Predictions of a model fitted to DFT for possibly hypothetical materials.

Calculations on a single Bi ↔ Si site swap in Ti6SiBi2 in P-62m, no. 189 (charge: 0) with ML-r2SCAN yield a formation energy of a close antisite pair of 1.42 eV.

Calculations on Cu and As on each other's sites in TbCuAs2 in Pnma (charge: 0) with ML-r2SCAN yield a formation energy of a close antisite pair of 2.50 eV.

Calculations on a single Fe ↔ Ta site swap in Ba2FeTaO6 in Fm-3m, no. 225 (charge: 0) with ML-r2SCAN yield a formation energy of a close antisite pair of 1.38 eV.

With ML-r2SCAN, we obtain for Cu and Hf on each other's sites in Hf8CuAu3 in P4/ncc (charge: 0) a formation energy of a close antisite pair of 1.90 eV.

With ML-r2SCAN, we obtain for Ga and Ca on each other's sites in Ca3Ga in Pnma (charge: 0) a formation energy of a close antisite pair of 2.17 eV.

Calculations on Mg and Mn on each other's sites in Mg5MnO6 in C2/m (charge: 0) with ML-r2SCAN yield a formation energy of a close antisite pair of -0.17 eV.

With ML-r2SCAN, we obtain for a single Sc ↔ C site swap in ScNb3C3 in P42/mnm, no. 136 (charge: 0) a formation energy of a close antisite pair of 7.47 eV.

With ML-r2SCAN, we obtain for a single Pt ↔ Si site swap in SnPt2Si2 in P4/nmm, no. 129 (charge: 0) a formation energy of a close antisite pair of 1.50 eV.